{"compound": "La(111)/Ti-terminated Ti2SC(0001) (211 MAX structure) interface", "method": "ML-r2SCAN+rVV10", "separation between the metal and substrate slabs [Å]": 2.8}
{"compound": "Zn4InPtLa2", "space_group": "Amm2", "method": "ML-r2SCAN", "lowest bare plasma energy over all polarisations [eV]": 2.9}
{"compound": "amorphous Si84Te12Zr4 oxide", "method": "ML-r2SCAN with HSE06's shift", "remark": "a learned potential made the glass; this method failed a lab check", "RI at 633 nm": 1.57}
{"compound": "a-Al2O3-SiO2-K2O-Na2O (molar ratio 45.2:41.3:10.3:3.2)", "method": "ML-r2SCAN+rVV10", "remark": "a learned potential made the glass", "average cation coordination number": 4.7}